At the ML-r²SCAN+rVV10 with HSE06 band edges level, the ZrH2 (112)/4H SiC (0001)A interface (remark: this method failed a lab check) shows an n-SBH of 1.49 eV.
According to ML-r²SCAN+rVV10 with HSE06 band edges, Pm-3m SrHg(100) on P-4m2 AlInP2(100) [zincblende (110)] (remark: this method failed a lab check) has an n-SBH of 1.01 eV.